MgTe<sub>0.875</sub>S<sub>0.125</sub>/Ga<sub>0.5625</sub>Al<sub>0.4375</sub>Sb heterostructure, strained to In<sub>0.0625</sub>Ga<sub>0.9375</sub>Sb (001) by ML-HSE06 + SOC (remark: this method failed a lab check) -> CBM of Al<sub>0.4375</sub>Ga<sub>0.5625</sub>Sb relative to MgS<sub>0.125</sub>Te<sub>0.875</sub> -0.35 eV
In<sub>0.4375</sub>Ga<sub>0.5625</sub>P<sub>0.1875</sub>Sb<sub>0.8125</sub>/Al<sub>0.9375</sub>In<sub>0.0625</sub>As heterostructure, strained to GaSb (001) by ML-HSE06 + SOC (remark: this method failed a lab check) -> CBM of In<sub>0.0625</sub>Al<sub>0.9375</sub>As relative to In<sub>0.4375</sub>Ga<sub>0.5625</sub>P<sub>0.1875</sub>Sb<sub>0.8125</sub> 0.14 eV
In<sub>0.125</sub>Al<sub>0.25</sub>Ga<sub>0.625</sub>As/In<sub>0.1875</sub>Al<sub>0.8125</sub>As<sub>0.25</sub>Sb<sub>0.75</sub> heterostructure, strained to InP (001) by ML-HSE06 + SOC (remark: this method failed a lab check) -> CBM of In<sub>0.1875</sub>Al<sub>0.8125</sub>As<sub>0.25</sub>Sb<sub>0.75</sub> relative to In<sub>0.125</sub>Al<sub>0.25</sub>Ga<sub>0.625</sub>As 0.51 eV
CdSe<sub>0.1875</sub>S<sub>0.8125</sub>/AlP<sub>0.4375</sub>As<sub>0.5625</sub> heterostructure, strained to ZnS<sub>0.25</sub>Te<sub>0.75</sub> (001) by ML-HSE06 + SOC (remark: this method failed a lab check) -> CBM of AlAs<sub>0.5625</sub>P<sub>0.4375</sub> relative to CdS<sub>0.8125</sub>Se<sub>0.1875</sub> 0.57 eV